Rough figures, taken from calculations and perturbed at random

| Crystal | Space group | System | Theory | Remark | Result |
|---|---|---|---|---|---|
| orthorhombic hafnium(IV) oxide | Pca2$_1$ | vacancy on the O sublattice (V$_\text{O}$) | approximate HSE06 | - | transition level above valence band (+1/0) 3.74 eV |
| monoclinic hafnium zirconate | Pc | C–Sc defect pair (C$_\text{O}$–Sc$_\text{Hf}$), ordered alloy | approximate HSE06 | - | binding energy (positive if they attract) (C_O(+3) + Sc_Hf(-1) → C_O–Sc_Hf(+2)) 1 eV |
| hexagonal boron nitride | P6$_3$/mmc | diffusion of the S$_\text{N}$-V$_\text{N}$ complex, q = +2 | approximate HSE06 | The guest and the vacancy have formal charges of one sign, so they may repel, and be kept together only by the definition; At the highest saddle the closed shell isn't the lowest electronic state | migration barrier (in all three dimensions) 5.3 eV |
| corundum (aluminum(III) oxide) | - | C–Hf defect pair (C$_\text{Al}$–Hf$_\text{Al}$) | approximate HSE06 | C_Al–Hf_Al(0) has rearranged away from the named sites | transition level below conduction band (+2/0) 3.85 eV |